# Output of a DFT surrogate

Q: What does ML-r²SCAN give for Cs2RbMg3H9 (space group R-3m)?
A: The m_h is 1.21 m0.